Calculated results with some random noise added

{"formula": "3C-CSi", "sg": "No. 216", "case": "germanium diffusing interstitially, net charge +4", "xc": "approximate r²SCAN", "migration barrier (in all three dimensions) [eV]": 3.44}
{"formula": "β-Ga2O3", "case": "(O_i–S_O) defect complex", "xc": "approximate HSE06", "remark": "S_O–O_i(+2) has rearranged away from the named sites", "binding energy (positive if they attract) (S_O(+2) + O_i(0) → S_O–O_i(+2)) [eV]": 2.76}
{"formula": "α-quartz O2Si", "case": "(V_O–Hf_Si) defect complex", "xc": "approximate HSE06", "binding energy (positive if they attract) (Fermi level at the conduction band's bottom) [eV]": 0.84}
{"formula": "alpha-Al2O3", "case": "(Ca_Al–C_Al) defect complex", "xc": "approximate HSE06", "binding energy (positive if they attract) (C_Al(-1) + Ca_Al(-1) → C_Al–Ca_Al(-2)) [eV]": -0.11}
{"formula": "monoclinic HfO2", "sg": "No. 14", "case": "(Si_Hf–Nb_Hf) defect complex", "xc": "approximate HSE06", "binding energy (positive if they attract) (between neutral defects) [eV]": -0.12}
{"formula": "wurtzite GaN", "sg": "No. 186", "case": "(V_N–As_N) defect complex", "xc": "approximate HSE06", "binding energy (positive if they attract) (As_N(0) + v_N(+3) → As_N–v_N(+3)) [eV]": 0.42}
{"formula": "wurtzite AlN", "sg": "P63mc", "case": "O on N's site next to Ti on Al's site", "xc": "approximate HSE06", "binding energy (positive if they attract) (O_N(+1) + Ti_Al(0) → O_N–Ti_Al(+1)) [eV]": -0.14}
{"formula": "monoclinic ZrO2", "sg": "P21/c", "case": "Cl on O's site next to Ta on Zr's site", "xc": "approximate HSE06", "remark": "the host may rearrange around Cl_O(+3)", "binding energy (positive if they attract) (Fermi level at the host's own trapped hole's level) [eV]": -0.73}
{"formula": "h-BN", "case": "(N_B–Mg_B) defect complex", "xc": "approximate HSE06", "remark": "Mg_B–N_B(-2) has rearranged away from the named sites; some electrons of Mg_B–N_B(-2) may be the host's own; the host may rearrange around Mg_B–N_B(-2)", "transition level above valence band (-1/-2) [eV]": 5.04}
{"formula": "rutile O2Ti", "sg": "No. 136", "case": "titanium-vacancy-assisted migration of titanium-site gallium, net charge -5", "xc": "approximate r²SCAN", "remark": "The guest and the vacancy have formal charges of one sign, so they may repel, and be kept together only by the definition", "migration barrier (within the (0 0 1) plane) [eV]": 1.78}
{"formula": "cubic diamond (C)", "case": "(Si_C–S_C) defect complex", "xc": "approximate HSE06", "binding energy (positive if they attract) (S_C(-1) + Si_C(0) → S_C–Si_C(-1)) [eV]": 0.21}
{"formula": "HfO4Zr", "sg": "No. 7", "case": "(Sc_Hf–F_O) defect complex, ordered alloy", "xc": "approximate HSE06", "binding energy (positive if they attract) (F_O(+1) + Sc_Hf(0) → F_O–Sc_Hf(+1)) [eV]": 0.29}
{"formula": "zinc-blende AsGa", "sg": "No. 216", "case": "(Se_As–Be_Ga) defect complex", "xc": "approximate HSE06", "binding energy (positive if they attract) (Be_Ga(-1) + Se_As(+1) → Be_Ga–Se_As(0)) [eV]": 0.34}